- Pt3Os on amorphous SiO2: ML-r2SCAN meta-GGA (remark: a learned potential made the glass) W_sep (unrelaxed) 0.43 J m-2
- CoGaBr5 in C2/c: ML-r2SCAN+U (remark: without LO-TO splitting) top zone-centre optical mode 288 cm-1
- orthorhombic GeMnO₃ in Ibca: ML-HSE06 hybrid DFT predicted band gap 2.36 eV
- monoclinic CaSm₆Zn₂Ir₃O₁₈ in C2/c: ML-r2SCAN and HSE06 clamped-ion dielectric permittivity ε(∞) 5.40
- monoclinic C₂H₅N₉O in P2₁/c, (001)-oriented surface, from the bulk band edges: ML-HSE06 hybrid DFT ionisation energy 7.52 eV
- Al2Hf2O7 in Fd-3m: ML-r2SCAN meta-GGA (remark: without LO-TO splitting) top zone-centre optical mode 807 cm-1
- amorphous Si63Ta37 oxynitride with 18% N: ML-HSE06 hybrid DFT (remark: a learned potential made the glass) predicted bandgap energy with band tails included 3.65 eV
- NaMgBr2Cl in Pnma, (100) surface: ML-r2SCAN meta-GGA ionisation energy 7.24 eV
- GaSb/InAs₀.₀₆₂₅P₀.₆₈₇₅Sb₀.₂₅ interface on a (001) InAs substrate: ML-HSE06 + spin-orbit coupling (remark: this method failed a lab check) conduction-band offset (second layer minus the first layer) -0.55 eV
- triclinic C₁₉H₂₀Ru in P1̄: ML-r2SCAN+rVV10 electron effective mass 7.2 m_0
- I4/m Ti4O5(001) on Fm-3m Pd(100), fit 4: ML-r2SCAN+rVV10 (remark: this method failed a lab check) work of separation 3.13 J m-2
- monoclinic Ca₂Cd₃Pb₅W₃S₂O₃₀ in P2₁/c: ML-HSE06 hybrid DFT predicted band gap 3.19 eV
- hexagonal ordered Sr₀.₅Ca₀.₅P in P6̄2m, oxygen atom occupying a phosphorus lattice site: ML-r2SCAN+rVV10 with HSE06 band edges (remark: further charges may be stable) charge-state transition level (+/0) referenced to the VBM 0.11 eV
- Nb(110)/scheelite-type PbWO₄(101) interface: ML-r2SCAN+rVV10 (remark: this method failed a lab check) work of separation 1.36 J m-2
- amorphous Zr₀.₁₇Te₀.₈₃: ML-r2SCAN+rVV10 (remark: a learned potential made the glass) Young modulus 22.2 GPa
- Ta₂C(0001)/BiO₂(001): ML-r2SCAN+rVV10 with HSE06 band edges (remark: this method failed a lab check) electron barrier height 0.30 eV
- amorphous Al51Si22Ba17Ca10 oxide: ML-r2SCAN+rVV10 (remark: a learned potential made the glass) Young modulus 78 GPa
- monolayer MoTe₂ in contact with Au(100): ML-r2SCAN+rVV10 Wad (unrelaxed) 0.86 J m-2
- orthorhombic Ru₄Rh₃Ge in Pmmm: ML-r2SCAN meta-GGA B0 284 GPa
- amorphous Ni₀.₆₄Al₀.₁Zr₀.₀₈Sb₀.₁₈: ML-r2SCAN meta-GGA (remark: a learned potential made the glass; the modulus is about 15% above a fully relaxed glass's) Young modulus 97 GPa
- Pb(111) on Sr-ended SrSnO3(010) (orthorhombic perovskite structure): ML-r2SCAN+rVV10 (remark: this method failed a lab check) work of separation 0.52 J m-2
- monoclinic SbPaO₄ in P2₁/m: ML-r2SCAN+rVV10 hole mass 1.28 m_0
- Pb₃Ti in contact with Al₂O₃: ML-r2SCAN meta-GGA (remark: a learned potential made the glass; this method failed a lab check) WF_eff 4.03 eV
- Cu3GaSe4 in I-42m: ML-r2SCAN+rVV10 predicted band gap 0.00 eV
- trigonal LaGaTeO₆ in P312, (0001)-oriented surface: ML-r2SCAN meta-GGA specific surface energy 1.26 J m-2
- NaBa3CaSiS4 in I-4: ML-r2SCAN meta-GGA static εr 13.6
- tetragonal Y₂NiAuC in P4/mmm, (111)-oriented surface: ML-r2SCAN meta-GGA specific surface energy 1.40 J m-2
- amorphous Mo42Au58: ML-r2SCAN meta-GGA (remark: a learned potential made the glass; the modulus is about 15% above a fully relaxed glass's) Young modulus 97 GPa
- amorphous Ta₀.₅₄Ga₀.₂₉Bi₀.₁₇O₂.₀₄: ML-r2SCAN+rVV10 (remark: a learned potential made the glass) density ρ 7.22 g/cc
- HfMoP in P-62m: ML-r2SCAN meta-GGA ħω_p 2.50 eV
- In₀.₂₅Ga₀.₇₅As₀.₄₃₇₅P₀.₅₆₂₅/ZnSSe (Se content 93.75%) interface on a (001) GaAs substrate: ML-HSE06 + spin-orbit coupling (remark: this method failed a lab check) conduction-band offset (second layer minus the first layer) 0.05 eV
- orthorhombic VPd₄Ag in Pmmm: ML-r2SCAN meta-GGA E_f -0.18 eV atom⁻¹